Q: What does ML-r2SCAN with HSE06's shift give for amorphous Sn18S49Te33 (remark: a learned potential made the glass; this method failed a lab check)?
A: The estimated E_Tauc is 0.78 eV.

Q: What does ML-r2SCAN give for a neutral Sb vacancy in Pa12Ta4In4Sb8N5 (Cmcm) (Sb-rich)?
A: The defect formation energy is 2.92 eV.

Q: What does ML-r2SCAN give for AuGaTi2C (P4/mmm)?
A: The K_0 is 168 GPa.

Q: What does ML-r2SCAN+D3 give for a-Se-Te-Si-As (31 at.% Te, 9 at.% Si and 9 at.% As, balance Se) (remark: a learned potential made the glass)?
A: The ΔE_form is -0.08 eV/atom.

Task: estimate the ML-r2SCAN result for KCu3MoS4 (P2).
Answer: estimated bandgap energy 0.00 eV

Task: estimate the ML-r2SCAN+rVV10 result for sodium tetrafluoroaurate (Immm).
Answer: hole effective mass 3.5 m_0

Q: What does ML-r2SCAN+rVV10 give for 1L-MoSe2 contacted by zirconium nitride (100)?
A: The unrelaxed work of separation W_sep is 1.13 J/m^2.

Task: estimate the ML-r2SCAN+rVV10 result for the (10-14) surface plane of silver aluminum oxide (R-3m).
Answer: ionization potential 5.16 eV

Q: What does ML-HSE06 give for Ru on the Cd site in ordered Cd0.8Zn0.2Te (R3m) (remark: further charges may be stable)?
A: The transition level ε(+/0) measured from the VBM is 0.34 eV.

Q: What does an ML model of the study of adsorption in HSE06+D4 (starting from r2SCAN's structures) give for the (10-14) surface of MgWN2 (R-3m)?
A: The E_ads(Cl) from HSE06+D4 is -1.87 eV.

Q: What does ML-r2SCAN give for a crystalline TiVN2/amorphous zirconia gate stack, interfacial oxygen 4.5 nm⁻² (remark: a learned potential made the glass)?
A: The unrelaxed work of separation is 4.31 J/m^2.

Q: What does ML-r2SCAN give for Ca2Cu4InGa3 (P-4m2)?
A: The unscreened plasma frequency is 5.89 eV.

Q: What does ML-PBEsol give for AlRu4Si3 (Im-3m)?
A: The formation energy per atom is -0.75 eV/atom.

Task: estimate the ML-r2SCAN result for a neutral S-site vacancy in PtIrGe6S2 (P-1) (S-rich growth conditions).
Answer: defect formation energy 2.48 eV

Task: estimate the ML-r2SCAN result for Ca2Si6Ir5O26 (P-1) (for T = 300 K).
Answer: phonon thermal conductivity of the isotopically pure crystal 4.4 W m⁻¹ K⁻¹

Q: What does ML-r2SCAN give for NiAs on InGaP2(001)?
A: The interface energy per unit area is 0.77 J/m^2.